Surrogate-model predictions

[surrogate HSE06 hybrid DFT] alpha-quartz SiO2, nearest-neighbor Cr_{i}–C_{O} pair (remark: shallow levels aren't counted): (1−/0) acceptor level above the valence band = 5.93 eV
[ML-HSE06 hybrid DFT] AlN, nearest-neighbor Co_{i}–Mn_{Al} pair (remark: shallow levels aren't counted): (0/1+) donor level above the valence band = 2.35 eV
[estimated HSE06 hybrid DFT] MgO, nearest-neighbor Ca_{Mg}–Be_{Mg} pair (remark: shallow levels aren't counted): (0/1+) donor level above the valence band = 0.53 eV
[ML-HSE06 hybrid DFT] Si, nearest-neighbor Mn_{i}–S_{Si} pair (remark: shallow levels aren't counted): (1+/2+) double donor level above the valence band = 0.12 eV
[ML-HSE06 hybrid DFT] 4H-SiC (P63mc), nearest-neighbor S_{C}–H_{C} pair (remark: shallow levels aren't counted): (1−/0) acceptor level above the valence band = 2.88 eV
[surrogate HSE06 hybrid DFT] monoclinic ZrO2 (P21/c), nearest-neighbor Si_{Zr}–In_{Zr} pair (remark: shallow levels aren't counted): (3−/2−) triple acceptor level above the valence band = 5.05 eV
[ML-HSE06 hybrid DFT] tetragonal HfSiO4 (I41/amd), nearest-neighbor Na_{i}–Sc_{Si} pair (remark: shallow levels aren't counted): (2−/0) transition level above the valence band = 6.56 eV
[surrogate HSE06 hybrid DFT] monoclinic HfO2 (P21/c), nearest-neighbor Be_{i}–In_{Hf} pair (remark: shallow levels aren't counted): (2−/1−) double acceptor level above the valence band = 5.6 eV